Within ML-r2SCAN, Sc3As4Ir2PdPt2 in R3 is found to have a worst-axis ρ<sub>0λ</sub> of 31 ×10⁻¹⁶ Ω m².

Ba8PdAu3 in C222 was studied in ML-r2SCAN, where its worst-axis ρ<sub>0λ</sub> equals 52 ×10⁻¹⁶ Ω m².

La<sub>7</sub>In<sub>3</sub> in C2/m was studied in ML-r2SCAN, where its worst-axis ρ<sub>0λ</sub> equals 33 ×10⁻¹⁶ Ω m².

Within ML-r2SCAN, Hf3S in I-4 is found to have a worst-axis ρ<sub>0λ</sub> of 45 ×10⁻¹⁶ Ω m².